README: all listed values are machine-learned estimates of what the stated method would give and should not be cited as calculations or measurements. Some random noise has been added.

The predicted segregation energy (energy change on moving the dopant from inside the semiconductor to its most stable interface site) for Y2C on Si(001) with the Bi_Si substitutional defect at the interface (remark: an idealized interface), using ML-estimated r2SCAN, is about -0.81 eV.
The ML-estimated r2SCAN functional places the energy of segregation (dopant at the optimal interface site minus dopant in the semiconductor) for In on a host lattice site at the interface between amorphous Ti0.8Si0.2O2 and SiGe(001) (remark: an idealized interface; a learned potential made the glass) at -0.4 eV.
The value we adopt for the ML-estimated r2SCAN best-site segregation energy of one Nb atom in an interstitial position at the Pt3Si (cementite type)/SiGe(110) interface (remark: an idealized interface) is about -2.2 eV.
The ML-estimated r2SCAN prediction for the segregation energy per atom (most stable interface position minus a position inside the semiconductor) of interstitial Pd sitting between the Ta2Si (CuAl2 type) film and the SiGe(001) surface (remark: an idealized interface) is -1.87 eV.
